Approximate values: calculated results with some random noise added.

Turning to Sbᵢ diffusion in zircon-type ZrSiO₄ (I4₁/amd, q=-1), the approximate HSE06 hybrid DFT migration barrier Em in the [0 0 1] direction amounts to 0.29 eV.
Evaluating the migration barrier Em in the [0 1 0] direction for Clᵢ diffusion in β-Ga₂O₃ (C2/m, q=+1) with approximate HSE06 hybrid DFT gives about 0.62 eV.
Going by approximate HSE06 hybrid DFT, the migration barrier Em in the [0 0 1] direction for Agᵢ diffusion in rutile SnO₂ (P4₂/mnm, q=+1) should be about 0.04 eV.
Note on Pᵢ diffusion in β-Ga₂O₃ (C2/m, q=+5) (remark: In r2SCAN a form with the displaced host atom further from the guest, or the host further rearranged, lies up to 0.2 eV below the lowest compact form): migration barrier Em in the [0 1 0] direction with approximate r2SCAN meta-GGA is 2.1 eV.
We consider Siᵢ diffusion in fluorite-type CaF₂ (Fm3̄m, q=+4) (remark: 8 of the search's elastic bands or relaxations gave no result, which could hide a lower path; r2SCAN's barrier changed by -0.53 eV from the smaller supercell to the larger, so it may not be converged in the cell's size; Not every hop of the path was converged in the final supercell; The lowest form's or the saddle's largest moves, in the smaller cell and then in HSE06, add up to over 0.8 Å, so HSE06's value is less sure), for which the approximate r2SCAN meta-GGA ΔEm for 3D migration is about 1.52 eV.
What does approximate r2SCAN meta-GGA give for the migration barrier in the (0 0 1) plane of Arᵢ diffusion in 4H-SiC (P6₃mc, q=0) (remark: At the highest saddle the closed shell isn't the lowest electronic state)? about 2.17 eV.
For reference, the approximate HSE06 hybrid DFT migration barrier Em in the [0 0 1] direction for F migration by the interstitial mechanism in GeO2 (P3121, α-quartz, charge +1) is about 1.58 eV.
The ΔEm for 3D migration that approximate r2SCAN meta-GGA assigns to Oᵢ diffusion in fluorite-type CaF₂ (Fm3̄m, q=-2) (remark: In r2SCAN a form with the displaced host atom further from the guest, or the host further rearranged, lies up to 0.1 eV below the lowest compact form) is about 1.37 eV.
As for Feᵢ diffusion in diamond-cubic Ge (Fd3̄m, q=0, unpaired electrons: 2) (remark: The search reached its limit of time before it had tried every likely hop, so a lower path is likelier than usual; By the program's test, r2SCAN's top is a crossing of two electronic states, and not a smooth saddle), the ΔEm for 3D migration with approximate r2SCAN meta-GGA comes out at about 0.3 eV.
If you need the ΔEm for 3D migration for Caᵢ diffusion in garnet Y₃Al₅O₁₂ (Ia3̄d, q=+2), approximate r2SCAN meta-GGA gives 0.95 eV.
The value we adopt for the approximate HSE06 hybrid DFT migration barrier in the (0 0 1) plane of Mnᵢ diffusion in wurtzite GaN (P6₃mc, q=+2, unpaired electrons: 5) is about 1.43 eV.
Note that the approximate HSE06 hybrid DFT migration barrier Em in the [0 0 1] direction for Cᵢ diffusion in monoclinic HfO₂ (P2₁/c, q=+4) is about 0.94 eV.
If you need the migration barrier in the (0 0 1) plane for Hfᵢ diffusion in bulk 2H-MoS₂ (P6₃/mmc, q=0) (remark: In r2SCAN a form with the displaced host atom further from the guest, or the host further rearranged, lies up to 0.3 eV below the lowest compact form; If the spin changes on the way, to 2 unpaired electrons, the barrier in r2SCAN could be as low as 1.14 eV), approximate r2SCAN meta-GGA gives about 0.9 eV.
The approximate r2SCAN meta-GGA number for the ΔEm for 3D migration of migration of the Sn_Ge–Vac_Ge pair in diamond-cubic Ge (Fd3̄m, q=-1, unpaired electrons: 1) (remark: At the lowest form or the saddle a carrier is only weakly bound, and spreads over much of the supercell; The program warned of excitonic_instability at the lowest form or on the highest hop, so an electronic state may not be the lowest) is about 1.34 eV.
For reference, the approximate HSE06 hybrid DFT ΔEm for 3D migration for migration of the Sc_Ga–Vac_Ga pair in zinc-blende GaP (F4̄3m, q=-3) is 2.33 eV.
Entry for Geᵢ diffusion in diamond-cubic C (Fd3̄m, q=0, unpaired electrons: 2) (remark: If the spin changes on the way, to 0 unpaired electrons, the barrier in r2SCAN could be as low as 7.22 eV, or lower if opposite spins part; If the spin changes on the way, to 0 unpaired electrons, the barrier in HSE06 could be as low as 7.20 eV, or lower if opposite spins part): approximate HSE06 hybrid DFT ΔEm for 3D migration = about 7.9 eV.
Result for migration of the Zn_Co–Vac_Co pair in hcp Co (P6₃/mmc), approximate r2SCAN meta-GGA level, migration barrier in the (0 0 1) plane: about 0.7 eV.
